Please note that all values here are machine-learned estimates of the indicated method's results, not actual calculations or measurements. Some random noise has been added.

The surrogate r2SCAN value of the relaxed work of separation (cost per unit area of detaching the film, with the impurity on the more favourable face) for the interface between Rh(001) and polar orthorhombic hafnia-type ZrO2(100) containing N at 1.9 atoms per nm² (remark: not checked against measurements) is 1.02 J/m2.
Q: What is the surrogate r2SCAN+rVV10 work of separation for Ta(110) on HfO2(110) (polar orthorhombic hafnia structure) with C at a coverage of 1/4 ML trapped beneath the film (remark: this method failed a lab check: a work of adhesion's change between two substrates)? A: 2.5 J/m2.
Entry for Sb on the Si sublattice at the SiGe(110) face beneath a layer of Pt (remark: an idealized interface): surrogate r2SCAN bulk-to-interface segregation energy = -1.04 eV.
The surrogate HSE06 functional places the association energy (energy released on pairing, with all species neutral) for the first-neighbour pair formed by Ni at an interstitial site and Ta occupying one Si site in SiGe, ordered as zinc blende (the real alloy is random) at 1.20 eV.
Within surrogate r2SCAN+rVV10, the relaxed separation work (lower of the values for leaving the impurity on the film or on the substrate) for an overlayer of Cd(0001) on Mo-ended SrMoO3(001) (cubic perovskite structure) with 1.4e15 Cl atoms per square centimetre at the buried interface (remark: this method has passed no lab check, and failed one on pairs that react) comes to about 0.98 J/m².
